Approximate values from a learned model (not simulated directly).

| Crystal | Space group | System | Functional | Remark | Result |
|---|---|---|---|---|---|
| trigonal TlSrRhBr$_{6}$ | No. 163 | - | ML-HSE | - | predicted electronic band gap 2.41 eV |
| tetragonal Rh$_{2}$TeO$_{6}$ | No. 136 | - | ML-r2SCAN, quasi-harmonic to first order | - | r2SCAN-calculated average linear thermal expansivity at T = 300 K 4.3 10⁻⁶/K |
| tin (101)/ML platinum diselenide junction | - | - | ML-r2SCAN+rVV10 | - | rigid work of separation 0.48 J m⁻² |
| monoclinic AgBeGaTe$_{3}$ | No. 9 | - | ML-r2SCAN+rVV10 | - | m$_{e}$* 0.30 m_0 |
| rhombohedral CaCu$_{9}$In$_{2}$ | No. 166 | - | ML-r²SCAN | - | unscreened plasma frequency 5.20 eV |
| Gd3GaO6 | R-3 | neutral O vacancy, O-rich | ML-r²SCAN | - | formation energy 5.93 eV |
| amorphous As$_{42}$Sb$_{2}$Se$_{23}$S$_{33}$ (at.%) | - | - | ML-r2SCAN+D3 | a learned potential made the glass | energy of formation -0.03 eV/atom |
| Al2HfS5 | C2/m | - | ML-HSE | - | predicted electronic band gap 2.09 eV |
| HfRe3N6 | P63/mcm | - | ML-r2SCAN, from the Fermi surface | - | average Drude plasma frequency 2.32 eV |
| trigonal KRbMoO$_{4}$ | No. 156 | - | ML-HSE | - | predicted electronic band gap 6.16 eV |
| amorphous B65Si18Ca12Al5 oxide | - | - | ML-r²SCAN | a learned potential made the glass | static dielectric constant 4.97 |
| monoclinic Sn$_{6}$Te$_{2}$Se | No. 12 | - | ML-r²SCAN | - | ρ(300 K) 77 micro-ohm cm |
| amorphous As$_{21}$Te$_{48}$S$_{31}$ (at.%) | - | - | an ML model of a learned potential | - | volumetric mass density 4.64 g cm⁻³ |
| dysprosium dihydride (111) on top of As$_{2}$SO$_{6}$ (001) | - | - | ML-r2SCAN+rVV10 | this method failed a lab check | ideal work of separation (W$_{sep}$) 1.23 J m⁻² |
| Ra2BiGaO6 | Fm-3m | - | ML-r²SCAN | - | enthalpy of formation -2.06 eV/atom |
| trigonal Ba$_{7}$GeTa$_{32}$O$_{88}$ | No. 149 | temperature: 300 K | ML-r²SCAN | - | κ$_{L}$ (isotopically pure) 1.69 W/m-K |
| W$_{3}$Sr gate electrode on alumina | - | - | ML-r²SCAN | a learned potential made the glass; this method failed a lab check | WF_eff 3.28 eV |
| BaSn$_{0.25}$Ti$_{0.75}$O$_{3}$/strontium titanate (substrate: SrTiO$_{3}$(001)) | - | - | an ML model of a dielectric-dependent hybrid + spin-orbit coupling | this method failed a lab check | conduction band lineup (second layer measured from the first layer) 0.16 eV |
| triclinic PtVS$_{4}$ | No. 1 | - | ML-r2SCAN+rVV10 | - | bulk modulus B$_{0}$ 41.6 GPa |
| hexagonal Mo$_{5}$Mg$_{4}$ | No. 193 | - | ML-r²SCAN | - | elastic shear modulus 54 GPa |
| monoclinic Ga$_{2}$AlTe$_{3}$ | No. 12 | neutral Te vacancy, μ_Te at the Te-rich limit | ML-r²SCAN | - | formation energy 2.52 eV |
| tetragonal NaSr$_{2}$MgAl$_{9}$Zn$_{4}$Co$_{8}$ | No. 99 | - | ML-r²SCAN | - | elastic shear modulus 36.0 GPa |
| Ge4S3Se | R3m | - | ML-r2SCAN and r2SCAN+rVV10 | - | clamped-ion dielectric permittivity ε(∞) 12.4 |
| triclinic BaSrSi$_{4}$Pd$_{4}$ | No. 1 | - | ML-r²SCAN | - | predicted electronic band gap 0.00 eV |